All results below come from a machine-learned surrogate that estimates what the named method would give; none is a calculation or measurement. Some random noise has been added.

Here the defect-pair binding energy for the Li_i defect and the vanadium interstitial on neighbouring sites in SiGe, ordered as zinc blende (the real alloy is random) (remark: all defects neutral) is given by estimated HSE06 as about 0.92 eV.
Result for the Sn(100)/fluorite-type CoSi2(110) interface after the addition of 2.5 atoms/nm² of Si (remark: not checked against measurements), estimated r2SCAN level, interfacial work of separation: 1.30 J/m2.
Evaluating the relaxed work of adhesion for an interface holding 5.1e14 O atoms per square centimetre between Bi(0001) and tetragonal zirconia-type ZrO2(101) (remark: this method failed a lab check: a work of adhesion's change between two substrates) with estimated r2SCAN+rVV10 gives 0.3 J/m².
The predicted interfacial segregation energy for Zn on the Si sublattice located at the Si(110)/V boundary (remark: an idealized interface), using estimated r2SCAN, is about -2.0 eV.
